Compound, Space group, Method, Remark, Result
Al2HfNi9, P4/mmm, ML-r2SCAN meta-GGA, -, plasma energy ħω_p 2.88 eV
"In0.125Ga0.875Sb/AlAs0.0625Sb0.9375 heterojunction, pseudomorphic on GaSb(001)", -, ML-HSE06 + spin-orbit coupling, this method failed a lab check, conduction band offset (AlAs0.0625Sb0.9375 relative to In0.125Ga0.875Sb) 0.52 eV
ZnIrF6, R-3, ML-HSE06 hybrid DFT, -, high-frequency dielectric constant 2.66
CeCo2Ge4, Pnma, ML-r2SCAN meta-GGA, -, plasma energy ħω_p 2.00 eV